Learned estimates of DFT results for real and hypothetical materials (not calculations)

- film of YAs on GaAs(001): ML-r²SCAN interfacial energy 0.83 J m-2
- film of BeAu on Ga2AsP(001): ML-r²SCAN interfacial energy 0.86 J m-2
- PdSn3 on In2AsP(001): ML-r²SCAN interfacial energy 0.57 J m-2
- film of TaSn2 on 6H-SiC(0001): ML-r²SCAN interfacial energy 1.77 J m-2
- La3In on ZnO(000-1): ML-r²SCAN interfacial energy -6.32 J m-2
- film of NbIr on BP(001): ML-r²SCAN interfacial energy 1.37 J m-2
- film of ScAu on AlGaAs2(001): ML-r²SCAN interfacial energy 0.05 J m-2
- film of VN on ZnS(001): ML-r²SCAN interfacial energy 0.67 J m-2